Learned estimates of DFT results for possibly hypothetical materials (not first-principles results):

W15OsTa16 (space group C2, monoclinic) was studied in ML-DFT-r2SCAN, where its predicted band gap equals 0.00 eV.
Within ML-r2SCAN+U+rVV10, Li2CdI4 (space group P321, trigonal) is found to have an electron band mass of 0.53 m₀.
Within ML-DFT-r2SCAN, Zn8Al15CrO32 (space group R-3m, rhombohedral) is found to have an effective mass of a hole (m*h) of 13.0 m₀.
Within ML-DFT-HSE06, interstitial O in Mg6HfO8 (space group Fm-3m) (remark: further charges may be stable) is found to have an acceptor level (0/−1) above Ev of 3.96 eV.